ML estimates for real and hypothetical materials (not first-principles results)

Ag2Cl2F (space group Pna21) | ML-r²SCAN | plasma frequency: 1.65 eV
Mg2HgCdTe4 (space group I-42m) | ML-r2SCAN and HSE06 | static dielectric constant: 10.2
β-Al1.5In0.5O3/β-Al1.25Ga0.75O3 on β-In0.25Ga1.75O3(010) | an ML model of a dielectric-dependent hybrid + spin-orbit coupling (remark: this method failed a lab check) | electron barrier from the first layer into the second: 0.38 eV
amorphous Ta71Ti23Zr4Si2 oxide | ML-r2SCAN+rVV10 (remark: a learned potential made the glass) | Young's modulus: 96 GPa
In0.375Al0.625As/In0.1875Al0.8125As on In0.05Ga0.95As(001) | ML-HSE06 + spin-orbit coupling (remark: this method failed a lab check) | hole barrier from the first layer into the second: 0.18 eV
Rb2PbBr4(110) surface (space group P4/mmm) | ML-r2SCAN+rVV10 | surface energy: 0.21 J/m²
amorphous Sn36Ag33Zn31 oxide | ML-r2SCAN+rVV10 (remark: a learned potential made the glass) | density: 6.74 g/cm³
Bi2O2Te (bismuth oxytelluride) (space group C2/c), (011) slab, from the bulk band edges | ML-HSE06 | ionization energy: 4.75 eV
ThYGaGe (space group Amm2) | ML-r²SCAN | shear modulus: 52 GPa
BaAl2Se4 (space group I422) | ML-r2SCAN+rVV10 | hole mass: 1.18 m_e
Li4TiS4(001) surface (space group I4/m) | ML-r²SCAN | surface energy: 0.33 J/m²
La2Mo3O12 (lanthanum(III) molybdate) (space group P-421m) | ML-HSE06 | electronic permittivity: 3.06
BiVO4 (BVO) (space group C2/c), (133) slab | ML-r²SCAN | ionization energy: 7.08 eV
RbTh6Zn2Al7Si7As2(0001) surface (space group P-6m2) | ML-r²SCAN | work function: 1.46 eV
Ga2ZrO5 (space group P4/mmm), 300 K | ML-r²SCAN | isotopically pure lattice thermal conductivity: 4.3 W/(m K)
Sc6Ru2Al (space group Immm), (101) surface | ML-r²SCAN | adsorption energy of OOH by r2SCAN: 1.17 eV
GeTeSe glass (atomic ratio Ge:Te:Se = 65:18:17) | ML-r2SCAN+rVV10 (remark: a learned potential made the glass) | formation energy: 0.06 eV/atom
P63/mmc lanthanum (0001) covered by Fm-3m silver (100) | ML-r2SCAN+rVV10 (remark: this method failed a lab check) | work of separation: 2.18 J/m²
Bi2AsN (space group R3m) | ML-r2SCAN+rVV10 | predicted band gap: 0.00 eV
monolayer WSSe (S side down)/zirconium (0001) interface | ML-r2SCAN+rVV10 | unrelaxed work of separation: 2.68 J/m²
Pb2EuPaO6 (space group P21/c) | ML-r²SCAN | formation energy: -2.62 eV per atom
P-43m copper tantalum selenide (100) covered by Pnma sodium magnesium fluoride (010) | ML-r2SCAN+rVV10 (remark: this method failed a lab check) | work of separation: 0.59 J/m²
K2SnGe3O9(131) surface (space group Fmm2) | ML-r²SCAN | ionization energy: 6.01 eV
osmium (0001) bonded to C-terminated Ti3AlC (001) | ML-r2SCAN+rVV10 (remark: this method failed a lab check) | work of separation: 4.67 J/m²